At the ML-r²SCAN level, Sr4MgRh3 (Pmm2) shows a ratio of absorption cross-section to particle volume for a small sphere suspended in water at wavelengths of 400 to 700 nm of 21.7 μm²/μm³. According to ML-r²SCAN, La<sub>2</sub>Pd<sub>8</sub>P (Amm2) has a ratio of absorption cross-section to particle volume for a small sphere suspended in water at wavelengths of 700 to 1350 nm of 4.68 μm²/μm³. According to ML-r2SCAN+rVV10, Ba<sub>3</sub>Ag<sub>2</sub>Sb<sub>4</sub> (C2/m) has a modulus of elasticity in tension of 51 GPa. At the ML-r2SCAN+rVV10 level, Ir<sub>2</sub>Si(010) on a K<sub>2</sub>UO<sub>4</sub>(001) substrate shows a shortest nearest-neighbour distance across the interface of 2.06 Å. At the ML-r²SCAN level, Mg6CuZn (I4/mmm) shows a ρ<sub>calc</sub> of 2.91 g/cc. According to ML-r2SCAN + spin-orbit coupling, K<sub>2</sub>SrLi<sub>5</sub>Cd<sub>2</sub>Pb<sub>2</sub>Cl<sub>17</sub> (P2<sub>1</sub>/c) has a conduction band spin splitting parameter α<sub>c</sub> of 0.0000 eV Å. According to ML-r²SCAN, KErO<sub>2</sub> (R-3m) (for T = 300 K) has a phonon thermal conductivity for a grain size of 100 nm of 6.7 W/(m·K). At the ML-r²SCAN level, Ta<sub>6</sub>AlZn<sub>6</sub>Rh<sub>18</sub> (Pm-3) shows a ratio of absorption cross-section to particle volume for a small sphere suspended in water at wavelengths of 400 to 700 nm of 8.36 μm²/μm³. At the ML-r²SCAN level, Hf<sub>7</sub>Be<sub>6</sub>Fe<sub>3</sub>Cu<sub>3</sub>Ir<sub>3</sub> (R-3m) shows a Fermi-surface rms average of v<sub>F</sub> of 2.44 ×10⁵ m/s. According to ML-r²SCAN, ZnNi7Rh5 (R-3m) (remark: probably metallic, and in good metals electrons carry most of the heat) has an amorphous limit of the lattice thermal conductivity of 1.26 W/(m·K). At the ML-r²SCAN level, YAuIn<sub>2</sub> (Cmcm) shows a bulk resistivity times mean free path along the axis where the product is largest of 25.7 ×10⁻¹⁶ Ω m². At the ML-r²SCAN level, Cu<sub>2</sub>Al<sub>2</sub>TeSe<sub>3</sub> (C2) (for T = 300 K) shows a heat-capacity-weighted anharmonic linewidth-to-frequency ratio in percent of 2.07.